Machine-learning estimates for materials that may not exist (not first-principles results)

When Ba3AlF9 [Pnma, #62] is calculated with ML-r2SCAN meta-GGA, the estimated band gap is 7.5 eV.
We ran ML-r²SCAN+rVV10 on K3Ca2Cl7 [I4/mmm, #139] and found that its estimated band gap is 5.7 eV.
We ran ML-r²SCAN+rVV10 on Cu3Sn3Te14Pd5Au6 [C2, #5] and found that its estimated band gap is 0.0 eV.
When Pd6SrAu [Cm, #8] is calculated with ML-r2SCAN meta-GGA, the estimated band gap is 0.0 eV.
We ran ML-r2SCAN meta-GGA on LaCoGe [P-62m, #189] and found that its estimated band gap is 0.0 eV.
We ran ML-r2SCAN meta-GGA on Bi2TiGe2 [P4/mbm] and found that its estimated band gap is 0.0 eV.
When ScYP2 [R-3m, #166] is calculated with ML-r²SCAN+rVV10, the estimated band gap is 0.0 eV.
When Ti2Ga3 [Fdd2, #43] is calculated with ML-r2SCAN meta-GGA, the estimated band gap is 0.0 eV.